Surrogate-model predictions

[estimated HSE06] diamond cubic Si (space group Fd-3m), interstitial O next to interstitial O: equilibrium binding energy at the conduction band's bottom = 0.64 eV
[estimated HSE06] zinc-blende InP, nearest-neighbor pair of an antimony atom occupying an indium site and calcium in place of one indium atom: binding energy when E_F lies at the conduction band's bottom = 0.36 eV
[estimated HSE06] monoclinic ZrO2, complex of an Al_Zr substitution and interstitial Fe (remark: shallow levels aren't counted): transition level above valence band (+3/+2) = 0.36 eV
[surrogate HSE06] HfO2 (space group Pca21), S replacing an O atom paired with Si substituting for O: binding energy (attraction positive) for S_O(0) + Si_O(+4) → S_O–Si_O(+4) = 1.32 eV
[ML-HSE06] diamond-cubic Ge, Co_i-Cr_i complex: binding energy (attraction positive) for Co_i(+1) + Cr_i(0) → Co_i–Cr_i(+1) = 0.47 eV
[ML-estimated HSE06] wurtzite GaN, Ta_Ga-Cl_i pair: charge-neutral pair binding energy = 1.66 eV
[ML-predicted HSE06] 4H-SiC (space group P63mc), nearest-neighbour configuration of one Na atom in place of a host Si atom and a single Zn atom replacing C: energy released by the reaction Na_Si(0) + Zn_C(0) → Na_Si–Zn_C(0) = 2.92 eV
[ML-HSE06] rutile GeO2, C(O) diffusing via V(O) in charge state 0: migration enthalpy = 2.9 eV
[surrogate HSE06] rutile SnO2 (space group P42/mnm), Zr_Sn-O_i pair: binding energy for all-neutral constituents = 0.61 eV
[surrogate HSE06] zinc-blende GaAs, first-neighbour pair formed by substitutional P on the Ga site and the Be_Ga substitutional defect: binding energy (positive if they attract) (Be_Ga(-1) + P_Ga(0) → Be_Ga–P_Ga(-1)) = 0.1 eV
[ML-predicted r2SCAN] Si2N2O (space group Cmc21), Co in interstitial configuration with charge +2, orthorhombic: activation energy for migration = 0.43 eV
[ML-estimated HSE06] β-Ga2O3, C_Ga-Si_Ga pair: binding energy for C_Ga(+1) + Si_Ga(+1) + 2 e⁻ → C_Ga–Si_Ga(0) = 0.33 eV
[ML-estimated HSE06] SiGe, ordered as zinc blende (the real alloy is random), Be_Si-V_Si complex: binding energy for E_F pinned at the conduction band's bottom = -0.65 eV
[estimated r2SCAN] β-Si3N4, Ge atom at an interstitial site in the +4 charge state: activation energy for migration = 0.42 eV
[ML-HSE06] InGaZnO4 (space group P2/m), Sc on the In sublattice as a nearest neighbour of a single Zn atom replacing Ga, an ordered alloy: binding energy when E_F lies at the conduction band's bottom = 0.02 eV
[ML-HSE06] HfZrO4 (space group Pc), Cd replacing a Hf atom next to a Re atom occupying a Zr site, an ordered alloy: energy released by the reaction Cd_Hf(-1) + Re_Zr(+3) → Cd_Hf–Re_Zr(+2) = 0.77 eV
[estimated HSE06] CaF2 (space group Fm-3m), one Se atom in place of a host F atom as a nearest neighbour of Ni at an interstitial site (remark: shallow levels aren't counted): energy of the 0/-1 transition above the valence band top = 5.84 eV
[ML-DFT-HSE06] ZrSiO4 (space group I41/amd), W on Si's site next to interstitial vanadium (V, which isn't a vacancy) (remark: shallow levels aren't counted): transition level above valence band (+4/+3) = 2.56 eV
[ML-estimated HSE06] α-quartz SiO2, C in place of one O atom next to a Si vacancy: binding energy of the pair in charge state -3 = 3.58 eV
[ML-HSE06] 3C-GaP, Cd on the Ga sublattice paired with a single Si atom replacing P at nearest-neighbour distance: binding energy for E_F pinned at mid-gap = -0.61 eV
[estimated HSE06] bixbyite In2O3, Fe_In-W_In pair (remark: shallow levels aren't counted): energy of the +3/+2 transition above the valence band top = 1.25 eV
[ML-HSE06] theta-Al2O3, Mg_Al substitution paired with a Sc atom occupying an Al site (remark: shallow levels aren't counted): thermodynamic charge transition level (+1/0) from the valence band = 0.19 eV
[ML-predicted HSE06] HfSiO4 (space group I41/amd), Ta substituting for Si with In at a site normally held by Si as its nearest neighbour: equilibrium binding energy at the valence band's top = -0.07 eV
[ML-predicted HSE06] hexagonal La2O3, nearest-neighbour pair of substitutional Zr on the La site and one Nb atom in place of a host La atom: complex binding energy for total charge +3 = 0.28 eV